Machine-learning estimates, not calculations

hexagonal NdGa₂(101̄2)/monoclinic CuAl(112̄)
functional: ML-predicted r2SCAN+rVV10
work of separation: 2.52 J/m²

P21/c Ba3As14(010) on R-3m B(11-20)
functional: ML-predicted r2SCAN+rVV10
work of separation: 1.46 J/m²

P63/mmc Tl(10-10) on C2/m TaTe2(20-1)
functional: ML-predicted r2SCAN+rVV10
work of separation: 0.67 J/m²

tetragonal InGaAs₂(100) [zincblende (110)]/rhombohedral SrZrN₂(101̄4)
functional: ML-predicted r2SCAN+rVV10
work of separation: 0.8 J/m²

hexagonal MnAs(101̄1)/fcc Pb(100)
functional: ML-predicted r2SCAN+rVV10
work of separation: 1.2 J/m²

Pm-3m Ni3Si(111) on P6/mmm ZrB2(0001)
functional: ML-predicted r2SCAN+rVV10
work of separation: 4.97 J/m²

SiO₂(001) [I4̄2d]/tetragonal HfO₂(001)
functional: ML-predicted r2SCAN+rVV10
work of separation: 2.91 J/m²

cubic ZrIr₃(111)/body-centered tetragonal In(101)
functional: ML-predicted r2SCAN+rVV10
work of separation: 2.92 J/m²

P63/mmc Be(10-10) on Fm-3m Ni(111)
functional: ML-predicted r2SCAN+rVV10
work of separation: 4.54 J/m²

orthorhombic ZrTe₅(010)/α-Pt₂Si(101)
functional: ML-predicted r2SCAN+rVV10
work of separation: 0.88 J/m²

tetragonal Sr₂Nb₅O₉(001)/monoclinic NdSe₂(100)
functional: ML-predicted r2SCAN+rVV10
remark: this method failed a lab check: work of separation
work of separation: 1.4 J/m²

P63/mmc AlTi4N3(0001) on Pm-3m BaMoO3(111)
functional: ML-predicted r2SCAN+rVV10
work of separation: 3.16 J/m²

Fm-3m Ir(110) on Pnma PtGe(011)
functional: ML-predicted r2SCAN+rVV10
work of separation: 3.54 J/m²

TiSi₂(010) [Fddd]/cubic MgAg(100)
functional: ML-predicted r2SCAN+rVV10
work of separation: 2 J/m²

rhombohedral Fe₂O₃(0001)/orthorhombic GeS(100)
functional: ML-predicted r2SCAN+rVV10
work of separation: 0.84 J/m²

tetragonal Nb₅Ge₃(110)/cubic CoAl(110)
functional: ML-predicted r2SCAN+rVV10
work of separation: 3.74 J/m²

Fm-3m NiSi2(110) on P4/mmm CuAu(110)
functional: ML-predicted r2SCAN+rVV10
work of separation: 2.59 J/m²

hexagonal Cd(0001)/cubic LuS(100)
functional: ML-predicted r2SCAN+rVV10
work of separation: 1.12 J/m²

I-4 ZnAl2Te4(100) on P4/nmm LaOCl(001)
functional: ML-predicted r2SCAN+rVV10
work of separation: 0.18 J/m²

cubic ScF₃(110)/rock-salt MgO(100)
functional: ML-predicted r2SCAN+rVV10
work of separation: 0.5 J/m²

Re(0001) coating on RuO₂(101)
functional: ML-predicted r2SCAN+rVV10
remark: this method has passed no lab check, and failed one on pairs that react
work of separation: 3.48 J/m²

orthorhombic IrSi(010)/hcp Er(101̄1)
functional: ML-predicted r2SCAN+rVV10
work of separation: 4.02 J/m²

P21/m TiS3(001) on Cmcm Sr2Ta2O7(010)
functional: ML-predicted r2SCAN+rVV10
work of separation: 0.3 J/m²

cubic LaZn(110)/orthorhombic CaTi₂O₄(001)
functional: ML-predicted r2SCAN+rVV10
work of separation: 1.67 J/m²